Rough figures, taken from calculations and perturbed at random.

With the approximate DFT (r2SCAN) functional, the partition energy in GaAs relative to Ge for interstitial Na at the GaAs/Ge(110) interface (2D concentration of 1.46×10¹⁴ atoms per cm²) works out to about -0.04 eV.
Going by approximate HSE06 with spin–orbit coupling, the E_seg relative to the bulk for In for Si in plane 5 (site 3, with 4 Si as neighbours) at a contact of amorphous Ti0.50Si0.50 on Si, sample 8 should be -0.2 eV.
In the case of F on C's site next to Ti on Si's site in 4H-SiC (P63mc), the relative energy of the most stable configuration found at 3.61 Å separation (q = +3, closest pair set to zero) from approximate DFT (r2SCAN) is 0.54 eV.
Note that the approximate hybrid DFT (HSE06) binding energy Eb (energy released on pairing) for (Mg_B-O_N) (q = +1) from Mg_B (q = 0) + O_N (q = +1) for Mg on B's site next to O on N's site in h-BN (P63/mmc) is 2.71 eV.
Within the approximate hybrid DFT (HSE06) approximation, the binding energy Eb (energy released on pairing) for neutral defects for the (Sr_Hf–C_O) defect complex in ordered Hf0.5Zr0.5O2 (Pc, alloy in an ordered configuration) takes the value about 4.90 eV.
The approximate r2SCAN+rVV10 value of the rigid work of separation for 1L antimonene supported on Au(110) is about 1.14 J m-2.
The approximate dielectric-dependent hybrid with spin–orbit coupling functional places the CBM of PbHf0.25Sn0.75O3 relative to CaHfO3 for the CaHfO3/PbHfxSn1−xO3 (x = 0.25) heterojunction, pseudomorphic on CaHfO3(001) (remark: this method failed a lab check: barrier for electrons) at -2.7 eV.
The approximate hybrid DFT (HSE06) result for the segregation energy relative to bulk silicon of a substitutional Sn impurity (Ge or Si site) at the Si0.5Ge0.5-on-Si(111) interface (2D concentration of 1.95×10¹⁴ atoms per cm²) (remark: the alloy is an ordered stand-in) is 0.0 eV.
